NiTi$_{2}$B$_{3}$ (space group P$\bar{3}$m1), (0001) face; ML-r2SCAN meta-GGA; surface formation energy 1.6 J/m²